ML-DFT-HSE06 predicts that ScSiYMgOxNy glass (Sc:Si:Y:Mg = 36:29:24:11, O:N = 87:13) (remark: a learned potential made the glass) has an estimated gap with tail states of 4.47 eV.
ML-DFT-HSE06 predicts that amorphous Sb26S74 (remark: a learned potential made the glass) has an estimated gap without tail states of 1.94 eV.
ML-DFT-HSE06 gives SiAlScOxNy glass (Si:Al:Sc = 77:13:10, O:N = 63:37) (remark: a learned potential made the glass) an estimated gap with tail states of 4.24 eV.
ML-r2SCAN+D3 predicts that Ga0.13Ge0.16Te0.35Se0.36 glass (remark: a learned potential made the glass) has an estimated gap without tail states of 1.19 eV.
ML-DFT-HSE06 gives Sr0.54Si0.35Sc0.11O1.405 glass (remark: a learned potential made the glass) an estimated gap with tail states of 5.11 eV.
ML-DFT-HSE06 gives Te0.72Sr0.28O1.72 glass (remark: a learned potential made the glass) an estimated gap with tail states of 3.60 eV.
ML-DFT-HSE06 gives Si0.66Y0.21Al0.13O1.83 glass (remark: a learned potential made the glass) an estimated gap with tail states of 5.86 eV.
ML-DFT-r2SCAN predicts that Te0.7Al0.3O1.85 glass (remark: a learned potential made the glass) has an estimated gap with tail states of 2.52 eV.
ML-DFT-HSE06 gives amorphous As77Y19Al4 oxynitride with 26% N (remark: a learned potential made the glass) an estimated gap with tail states of 3.58 eV.
ML-DFT-r2SCAN gives amorphous Al54As39Ti7 oxide (remark: a learned potential made the glass) an estimated gap with tail states of 3.36 eV.
ML-DFT-r2SCAN predicts that SiTiAlOxNy glass (Si:Ti:Al = 91:6:3, O:N = 91:9) (remark: a learned potential made the glass) has an estimated gap with tail states of 2.80 eV.
ML-DFT-r2SCAN gives amorphous Al69Si25Ti6 oxide (remark: a learned potential made the glass) an estimated gap with tail states of 3.25 eV.
ML-DFT-HSE06 predicts that Mg0.43Sc0.39Si0.18O1.375 glass (remark: a learned potential made the glass) has an estimated gap with tail states of 5.19 eV.
ML-DFT-HSE06 gives SiAlYOxNy glass (Si:Al:Y = 39:37:24, O:N = 94:6) (remark: a learned potential made the glass) an estimated gap with tail states of 5.03 eV.
ML-DFT-r2SCAN predicts that La0.48Al0.36Si0.16O1.58 glass (remark: a learned potential made the glass) has an estimated gap with tail states of 4.25 eV.
ML-DFT-HSE06 gives Si0.48La0.45Sr0.07O1.705 glass (remark: a learned potential made the glass) an estimated gap with tail states of 5.65 eV.